formula	symmetry	theory	remark	result
glassy Fe₄₇Nb₁₇Si₂₅B₁₁ (at.%)	-	ML-r2SCAN	a learned potential made the glass	formation energy -0.13 eV/atom
Si₀.₄₁Ti₀.₃₉Sr₀.₂O₁.₄₂N₀.₂₅ glass	-	ML-r2SCAN	a learned potential made the glass	estimated gap with tail states 2.55 eV
Nd₅AgTe₄(112)	Immm, no. 71	ML-r2SCAN+rVV10	-	work function 3.10 eV
glassy Mg₆₀Ni₄₀	-	ML-r2SCAN	a learned potential made the glass; the modulus is about 15% above a fully relaxed glass's	Young's modulus 64 GPa